Approximate values from a learned model for possibly hypothetical materials (not first-principles results):

When Li₂CeAs₂ (space group C2, no. 5) is calculated with ML-HSE06 hybrid DFT, the estimated band gap is 1.2 eV.
We ran ML-r²SCAN+rVV10 on amorphous Al44Mg33Ta23 oxide (remark: a learned potential made the glass) and found that its Young's modulus is 128 GPa.
When the YAsO₃(11-1) surface (space group P2₁/m, no. 11) is calculated with an ML model of the study of adsorption in HSE06+D4 (starting from r²SCAN+rVV10's structures), the adsorption energy of O by HSE06+D4 is 2.3 eV.
We ran an ML model of a dielectric-dependent hybrid+SOC on the interface of K₀.₅Na₀.₅Ta₀.₇₅Nb₀.₂₅O₃ with Sr₀.₅Pb₀.₅TiO₃ on a (001) BaTiO₃ substrate (remark: this method failed a lab check) and found that its hole barrier from the first layer into the second is -1.0 eV.
We ran ML-r2SCAN meta-GGA on NiAu₈Zn₂ (space group C2/m, no. 12) and found that its plasma frequency is 5.9 eV.
When bilayer Nb2TeS6 is calculated with ML-r²SCAN+rVV10 (remark: this method failed a lab check), the work of separation is 0.32 J/m².
When amorphous P24Ge48S19Se9 is calculated with ML-r²SCAN with HSE06's shift (remark: a learned potential made the glass; this method failed a lab check), the estimated Tauc gap is 0.6 eV.
We ran an ML model of the study of a defect (r²SCAN, against HSE06's band edges, with one trapped carrier's self-interaction removed) on In_Si in BaSi₃CO₉ (space group C2/m, no. 12) (remark: further charges may be stable) and found that its defect's formation energy in mid-gap, under the growth that favours it is 1.5 eV.